Estimates, from a fitted model

material=Zn₁.₄Sn₀.₆N₂, property=ML-estimated ionization energy, value=5.53 eV